# Output of a DFT surrogate for known or invented materials

amorphous TaSrOxNy (Ta:Sr = 77:23, O:N = 59:41)
functional: ML-r²SCAN+rVV10
remark: a learned potential made the glass
Young's modulus E: 103 GPa

In₀.₁₂₅Ga₀.₈₇₅As₀.₅₆₂₅P₀.₄₃₇₅–In₀.₁₂₅Al₀.₁₂₅Ga₀.₇₅As₀.₉₃₇₅Sb₀.₀₆₂₅ heterointerface on GaAs(001)
functional: ML-HSE06 with spin–orbit coupling
remark: this method failed a lab check
valence band offset E_v(In₀.₁₂₅Ga₀.₈₇₅As₀.₅₆₂₅P₀.₄₃₇₅) − E_v(In₀.₁₂₅Al₀.₁₂₅Ga₀.₇₅As₀.₉₃₇₅Sb₀.₀₆₂₅): -0.3 eV